Rough figures, taken from calculations and perturbed at random

{"compound": "wurtzite AlN", "space_group": "P63mc", "system": "Li on Al's site next to Sc on Al's site", "method": "approximate hybrid DFT (HSE06)", "transition level ε(−/0) measured from the VBM [eV]": 0.78}
{"compound": "4H-SiC", "system": "H–C defect pair (H_i–C_Si)", "method": "approximate hybrid DFT (HSE06)", "association energy for (C_Si–H_i)^{0} from C_Si^{0} + H_i^{0} (energy released on pairing) [eV]": 2.67}